ML estimates for real and hypothetical materials (not first-principles results):

With an ML model of a dielectric-dependent hybrid + SOC, we obtain for the Ag₀.₅Na₀.₅SbO₃–NaSb₀.₇₅Ta₀.₂₅O₃ heterointerface on a (001) LSAT substrate (remark: this method failed a lab check) an electron barrier from Na₀.₅Ag₀.₅SbO₃ into NaTa₀.₂₅Sb₀.₇₅O₃ of 1.6 eV. With ML-r²SCAN, we obtain for tetragonal La1 N1 P1 Rh1 (P4/nmm) a bulk modulus B_0 of 167 GPa. With ML-r²SCAN, we obtain for orthorhombic Ca1 Nb2 O8 Ti1 (Pna2₁) a high-frequency dielectric constant ε_∞ (r2SCAN) of 5.4. Calculations on tetragonal B13 Er3 H40 (P4₁22) with ML-r2SCAN+rVV10 yield an enthalpy of formation of -0.2 eV atom⁻¹. Calculations on a (111) slab of cubic B6 Co21 Pt2 (Fm3̄m) with ML-r²SCAN yield a ΔE_Cl* (r2SCAN) of -1.6 eV. With ML-HSE06, we obtain for a (110) slab of cubic Cr1 Li1 O2 (Fd3̄m) (from the bulk band edges) an ionization energy of 6.0 eV. Calculations on interstitial H in HgCd7Te8 (F-43m) with an ML model of the study of a defect (r2SCAN+rVV10, against HSE06's band edges) (remark: further charges may be stable) yield a defect formation energy E_f (E_F at midgap, most favorable chemical potentials) of 1.7 eV. With ML-r2SCAN+rVV10, we obtain for Hf₂₄.₁Si₁₀.₃O₅₉N₆.₆ glass (remark: a learned potential made the glass) a mass density ρ_m of 7.4 g/cm^3.